Machine-learning estimates, not calculations

Task: estimate the estimated r2SCAN+rVV10 result for a HoRh(110) [Pm3̄m]/PrH₂(110) [Fm3̄m] stack.
Answer: work of separation 1.91 J m-2

Q: What does estimated r2SCAN+rVV10 give for an Au(100) [Fm3̄m]/ThN(100) [Fm3̄m] stack?
A: The work of separation is 2.64 J m-2.

Q: What does estimated r2SCAN+rVV10 give for I4/mcm Ir3Si(001) on P6/mmm ZrB2(0001)?
A: The work of separation is 6.52 J m-2.

Task: estimate the estimated r2SCAN+rVV10 result for a Sr₂NBr(101̄4) [R3̄m]/BaTiO₃(112̄0) [R3m] stack.
Answer: work of separation 0.77 J m-2

Task: estimate the estimated r2SCAN+rVV10 result for a W₂C(111) [Pbcn]/SrO₂(001) [I4/mmm] stack (remark: this method failed a lab check: work of separation).
Answer: work of separation 3.99 J m-2

Task: estimate the estimated r2SCAN+rVV10 result for a MgB₂(101̄0) [P6/mmm]/CaAl₄O₇(100) [C2/c] stack (remark: this method failed a lab check: work of separation).
Answer: work of separation 1.4 J m-2

Task: estimate the estimated r2SCAN+rVV10 result for P63/m Nb3S4(11-20) on P6/mmm NbB2(11-20).
Answer: work of separation 1.85 J m-2

Task: estimate the estimated r2SCAN+rVV10 result for Fm-3m NbN(100) on Fm-3m HfO2(111) (remark: this method failed a lab check: work of separation).
Answer: work of separation 1.53 J m-2

Q: What does estimated r2SCAN+rVV10 give for a NdScO₃(100) [Pnma]/Ga₂AsP(112) [P4̄m2] [zincblende (110)] stack?
A: The work of separation is 1.45 J m-2.

Task: estimate the estimated r2SCAN+rVV10 result for a Ca(111) [Fm3̄m]/GaS(0001) [P6₃/mmc] stack (remark: this method failed a lab check: work of separation).
Answer: work of separation 0.89 J m-2

Q: What does estimated r2SCAN+rVV10 give for Sn(100) on ZnF2(110) (rutile structure) (remark: this method failed a lab check: a work of adhesion's change between two substrates)?
A: The work of separation is 0.43 J m-2.

Task: estimate the estimated r2SCAN+rVV10 result for Fdd2 PdF4(100) on R-3 NaBiO3(0001).
Answer: work of separation 1.05 J m-2

Task: estimate the estimated r2SCAN+rVV10 result for P63/mmc Hf(0001) on R3c BiAlO3(11-20) (remark: this method failed a lab check: work of separation).
Answer: work of separation 4.34 J m-2

Task: estimate the estimated r2SCAN+rVV10 result for a PdCu₃(111) [Pm3̄m]/Au(111) [Fm3̄m] stack.
Answer: work of separation 2.84 J m-2

Q: What does estimated r2SCAN+rVV10 give for a TiAlN₂(001) [P4/mmm] [rock salt (100)]/ZnTe(100) [F4̄3m] stack (remark: this method failed a lab check: work of separation)?
A: The work of separation is 1.06 J m-2.

Task: estimate the estimated r2SCAN+rVV10 result for a TaSi₂(0001) [P6₄22]/AsS₂(100) [P2₁] stack (remark: this method failed a lab check: work of separation).
Answer: work of separation 1.84 J m-2

Task: estimate the estimated r2SCAN+rVV10 result for Pnma TaVO5(100) on P-3m1 SrMg2As2(10-11).
Answer: work of separation 0.61 J m-2

Task: estimate the estimated r2SCAN+rVV10 result for a CdBr₂(0001) [P6₃mc]/Ag₂O(100) [Pn3̄m] stack.
Answer: work of separation 0.49 J m-2

Q: What does estimated r2SCAN+rVV10 give for a LiGa(110) [Fd3̄m]/Ir₂Si(010) [Pnma] stack?
A: The work of separation is 3.15 J m-2.

Task: estimate the estimated r2SCAN+rVV10 result for a MgTiO₃(0001) [R3̄]/CaCd₂As₂(0001) [P3̄m1] stack.
Answer: work of separation 0.81 J m-2

Q: What does estimated r2SCAN+rVV10 give for a Ru₅Si₃(110) [Pbam]/Fe₃Al(110) [Fm3̄m] stack?
A: The work of separation is 4.86 J m-2.

Task: estimate the estimated r2SCAN+rVV10 result for a TiIr₃(100) [Pm3̄m]/PtAl(100) [P2₁3] stack.
Answer: work of separation 3.92 J m-2

Task: estimate the estimated r2SCAN+rVV10 result for a Cr₂AlC(0001) [P6₃/mmc]/MoN(112̄0) [P6₃mc] stack.
Answer: work of separation 4.68 J m-2

Q: What does estimated r2SCAN+rVV10 give for a Ga(100) [Cmce]/La₁₀Si₈O₃(101̄0) [P6/mmm] stack?
A: The work of separation is 1.95 J m-2.

Q: What does estimated r2SCAN+rVV10 give for P42/mnm TaO2(101) on P42/mnm SnO2(101) (remark: this method failed a lab check: work of separation)?
A: The work of separation is 3.81 J m-2.

Task: estimate the estimated r2SCAN+rVV10 result for a V₃Sb(110) [Pm3̄n]/Ti₃AlN(110) [Pm3̄m] stack.
Answer: work of separation 5.38 J m-2

Q: What does estimated r2SCAN+rVV10 give for an Ag(001)/Ti₅Si₃(101̄0) (Mn5Si3 structure) stack (remark: this method has passed no lab check, and failed one on pairs that react)?
A: The work of separation is 2.46 J m-2.

Q: What does estimated r2SCAN+rVV10 give for a TiTc(111) [Pm3̄m]/VNi₃(112) [I4/mmm] stack?
A: The work of separation is 4.46 J m-2.

Task: estimate the estimated r2SCAN+rVV10 result for a Mo(110) [Im3̄m]/LiPd(101̄1) [P6̄m2] stack.
Answer: work of separation 3.16 J m-2

Q: What does estimated r2SCAN+rVV10 give for a PdCoO₂(011̄5) [R3̄m]/Cu₂HgSiTe₄(110) [I4̄2m] stack (remark: this method failed a lab check: work of separation)?
A: The work of separation is 1.49 J m-2.

Task: estimate the estimated r2SCAN+rVV10 result for a LaPb₃(111) [Pm3̄m]/Sc₂C(0001) [P3̄m1] stack.
Answer: work of separation 2.4 J m-2

Q: What does estimated r2SCAN+rVV10 give for a Nb₂AlC(101̄0) [P6₃/mmc]/W₂C(101) [Pbcn] stack?
A: The work of separation is 4.19 J m-2.